Crystal	Space group	Case	Functional	Remark	Result
glassy Sb54Si13Te33	-	-	ML-r2SCAN+D3	a learned potential made the glass	estimated band gap (tail states excluded) 1.00 eV
Na2InNbSn4	I-42d	-	ML-DFT (r2SCAN)	-	estimated energy band gap 0.43 eV
tetragonal Y-La-Cu-Ga compound YLaCu2Ga2	P4/nmm	-	ML-DFT (r2SCAN)	-	estimated energy band gap 0.00 eV
orthorhombic Ca-Sn-Bi compound Ca4SnBi4	P212121	-	ML-HSE06 with spin-orbit coupling	-	estimated energy band gap 0.19 eV
ScRh3/InGaP2 (110) stack	-	-	ML-r2SCAN with HSE06 band edges	this method failed a lab check	Schottky barrier to the conduction band 0.76 eV
orthorhombic sodium lithium manganese chloride NaLiMnCl4	Imma	-	ML-r2SCAN+U+rVV10	-	hole mass 3.9 m_e
SiO2/HfO2 (amorphous, oxide dipole layer with Al/Lu = 75/25)	-	-	ML-DFT (r2SCAN)	a learned potential made the glass; this method failed a lab check; the HfO2 is largely crystalline	threshold voltage shift 0.025 V
cubic Fe (110)/orthorhombic LiB3O5 (100) stack	-	-	ML-r2SCAN+rVV10	this method failed a lab check	W_sep 0.87 J/m^2
(10-10)-oriented hexagonal lithium tantalum boride LiTa3B8 surface	P6/mmm	-	ML-DFT (r2SCAN)	-	surface formation energy 2.83 J/m^2
glassy Ga2O3-In2O3-La2O3-SnO2 (16.5 mol% SnO2, 12.8 mol% In2O3 and 10.1 mol% La2O3, balance Ga2O3)	-	-	ML-r2SCAN+rVV10	a learned potential made the glass	E-modulus 111 GPa
BaHfBi2Ru2Cl6F12	P21	-	ML-DFT (r2SCAN)	-	bulk modulus 32.8 GPa
ThSe3 in bilayer form	-	-	ML-r2SCAN+rVV10	this method failed a lab check	work of separation W_sep 0.277 J/m^2
trigonal iridium chromium aluminum carbide IrCr3Al2C2	P3m1	-	ML-DFT (r2SCAN)	-	G 121 GPa
Hg0.6875Mg0.3125Te/MgTe on InAs0.25P0.75(110)	-	-	ML-HSE06 + SOC	this method failed a lab check	band offset VBM(Hg0.6875Mg0.3125Te) − VBM(MgTe) 0.94 eV
Y4LiTe2As	P2/m	-	ML-r2SCAN+rVV10	-	intraband plasma frequency 2.69 eV
tetragonal La2YNbAl4Si4Pt3	P-4m2	-	ML-DFT (r2SCAN)	-	intraband plasma frequency 2.78 eV
monoclinic Ba-Ti-Pd-Pt compound Ba2Ti2Pd5Pt3	C2/c	-	ML-DFT (r2SCAN)	-	formation energy from the elements -0.72 eV per atom
cubic GeTe (111) grown on rhombohedral GeSb2Te4 (0001)	-	-	ML-r2SCAN+rVV10 with HSE06 band edges	-	band offset VBM(GeTe) − VBM(GeSb2Te4) 0.44 eV
(10-10)-oriented trigonal hafnium titanium chromium nitride Hf7Ti6Cr3N6 surface	P3	-	ML-DFT (r2SCAN)	-	electron work function 3.53 eV
glassy SiO2/In2O3-doped ZnO (18.9 mol% SiO2 and 5.3 mol% In2O3)	-	-	ML-DFT (r2SCAN)	a learned potential made the glass	static dielectric constant 11.1
Hf2Pd/GaAs (100) stack	-	-	ML-DFT (r2SCAN)	-	specific interfacial energy 0.26 J/m^2
Ta3Nb2V3Sb8O40	P4	-	ML-DFT (r2SCAN)	-	G 86 GPa
rhombohedral sodium neodymium sulfide NaNdS2	R-3m	-	ML-r2SCAN and r2SCAN+rVV10	-	optical dielectric constant 4.97
(110)-oriented tetragonal manganese niobium oxide Mn6NbO8 surface	I422	-	ML-DFT (r2SCAN)	-	surface formation energy 0.88 J/m^2
tetragonal Sc4VCr3Sn4O24	P42nm	-	ML-DFT (r2SCAN)	-	hole mass 3.00 m_e
cubic barium antimonide Ba4Sb3	I-43d	-	ML-r2SCAN+rVV10	-	intraband plasma frequency 1.52 eV
rhombohedral Th9Fe6Si2GeN3	R-3	neutral missing N atom (v(N)), N-rich	ML-DFT (r2SCAN)	-	ΔEf 3.58 eV
glassy Ga11Sb29Se60	-	-	ML-r2SCAN+D3	a learned potential made the glass	E_form -0.30 eV per atom
orthorhombic Al2GeO4F2	Pnma	Mg-on-Al substitution (Mg(Al))	ML-r2SCAN with HSE06 band edges	further charges may be stable	trap level Et − Ev (0/-) 1.86 eV
monoclinic Li3SbO4 (lithium orthoantimonate)	P2/c	Zn-on-O substitution (Zn(O))	ML-r2SCAN with HSE06 band edges	further charges may be stable	trap level Et − Ev (0/-) 4.15 eV
monoclinic CsNaCa4SiAs2	P2/m	-	ML-hybrid DFT (HSE06)	-	optical dielectric constant 7.02
amorphous Ag60Si40 oxide	-	-	ML-r2SCAN+rVV10	a learned potential made the glass	volumetric mass density 5.14 g/cm³